Estimated by a model fitted to DFT

Na(110) deposited on La2SiO5(−101) by surrogate r2SCAN+rVV10 (remark: this method failed a lab check: a work of adhesion's change between two substrates) => work of separation 0.54 J/m²
P21/c Ca3WO6(10-1)/P4/nmm BiOBr(001) junction by surrogate r2SCAN+rVV10 => work of separation 0.45 J/m²
F-43m SiC(100)/Pnnm CaCl2(110) junction by surrogate r2SCAN+rVV10 => work of separation 1.56 J/m²
Pm-3m ZrRu(111)/Pa-3 PdSb2(111) junction by surrogate r2SCAN+rVV10 => work of separation 3.82 J/m²
La(001) deposited on Ta3N5(110) by surrogate r2SCAN+rVV10 (remark: this method failed its lab check) => work of separation 2.14 J/m²
Fd-3m MgAl2O4(111)/R-3m MgB9N(0001) junction by surrogate r2SCAN+rVV10 => work of separation 2.89 J/m²
Pnnm NiSb2(010)/Fdd2 Ba3P4(010) junction by surrogate r2SCAN+rVV10 (remark: this method failed a lab check: work of separation) => work of separation 0.87 J/m²
Pm-3m YZn(111)/I-42m Cu2CdSnTe4(001) junction by surrogate r2SCAN+rVV10 (remark: this method failed a lab check: work of separation) => work of separation 2.37 J/m²